Estimates, from a fitted model

For each compound: ML-estimated bulk modulus K [GPa]; ML-estimated energy of formation [eV/atom]; ML-estimated highest zone-centre phonon frequency [cm⁻¹]; ML-estimated atomic volume [Å³]
Mg(NO3)2 28.0 -0.97 1591 12.01
Al4Sb2O9 102 -2.74 936 11.99
Fe1.5Ti1.5O4 166 -2.54 658 10.56
Co0.25Mn0.75Sb3Te0.004 64 -0.11 221 23.9
HoNiP 123 -1.26 309 16.59
Mn3Ru 131 -0.12 261 13.17
FeTe3S4 24.9 -0.15 375 24.4
SmLuO3 158 -3.85 626 13.96
Ce3Zn4Rh4 98 -0.64 208 18.63
Al0.8Fe0.316Co6.004W0.88 217 -0.12 312 11.49
Al0.94Ga0.06N (No. 186) 207 -1.59 785 10.52
InMoFe 153 0.05 271 16.12
Cr2Si0.95Ge0.05O4 (No. 70) 99 -2.41 944 10.95
scandium(III) bromide 15.5 -1.99 283 30.5
Si3S4Sn 35.2 -0.58 517 21.9
bismuth selenide chloride (No. 156) 29.7 -0.65 221 27.9
Ti3Si0.7Ge0.3C2 176 -0.90 680 12.06
Ni0.3Au0.7 173 0.03 201 15.07
Si10Co2Yb (No. 63) 130 -0.33 469 14.92
Mn32Fe6Si18Ni44 151 -0.39 375 12.22
Re0.73Mo0.27 332 0.03 199 14.95
In7Ga2Sb9 48.6 -0.15 204 32.8
TbMn3 77 -0.13 246 17.11
Pt0.3Rh0.7 272 -0.02 231 14.17
Ti2.9Ge1.1 121 -0.51 327 16.34
O2Xe 18.4 0.13 830 18.61
Hf2Pd3 158 -0.82 198 17.15
AlCr4Li0.95Na0.05O8 193 -2.59 751 9.84
ZnP 80 -0.30 377 17.48
Ge3LaNaO8 88 -2.41 918 13.74
Rb2Ti8O17 (No. 62) 125 -3.19 923 12.77